Values estimated by a neural network for materials that may not exist (not simulated directly).

With ML-r²SCAN+rVV10, we obtain for Cmcm SnSe(010) on P63/mmc BaAgP(10-12) (remark: this method failed a lab check) a work of separation of 0.81 J/m².
Calculations on melt-quenched amorphous In0.65Mg0.18Ga0.17O1.41 with ML-r²SCAN+rVV10 (remark: a learned potential made the glass) yield a density of 6.12 g/cm³.
With ML-r²SCAN+rVV10, we obtain for orthorhombic AgAsMgO4 in Pnma a formation energy of -1.71 eV per atom.
Calculations on orthorhombic Cu3O5W in Pma2 with ML-r²SCAN+U yield a bulk modulus of 96 GPa.
With ML-DFT (r2SCAN), we obtain for amorphous Al76C24 at 1.927 g/cm³ (remark: a learned potential made the glass) a static dielectric constant of 14.7.
Calculations on a rhombohedral MgCN2(11-20)/TaN(10-10) (P-6m2) stack with ML-r²SCAN+rVV10 (remark: this method failed a lab check) yield a work of separation of 0.86 J/m².
Calculations on trigonal CsFeIn3O6Ru in P3 with ML-hybrid DFT (HSE06) yield an electronic permittivity of 5.02.
Calculations on the bcc Ta(100)/rhombohedral LiRhO2(0001) interface with ML-r²SCAN+rVV10 with HSE06 band edges (remark: this method failed a lab check) yield an electron barrier of 0.85 eV.
With ML-r²SCAN+rVV10, we obtain for P-3m1 CaMg2Sb2(0001) on Cmcm BaPdS2(110) (remark: this method failed a lab check) a work of separation of 0.66 J/m².
Calculations on orthorhombic Fe9HfNb2Ru2Zr2 in Cmmm with ML-DFT (r2SCAN) yield a plasma frequency of 2.85 eV.
Calculations on Ti2GaNi6B in Cmcm with ML-DFT (r2SCAN) yield a shear modulus of 71 GPa.
With ML-r²SCAN+rVV10, we obtain for the interface between Rh(111) and Si-terminated FeSi-structured CoSi(111) (remark: this method failed a lab check) a work of separation of 4.32 J/m².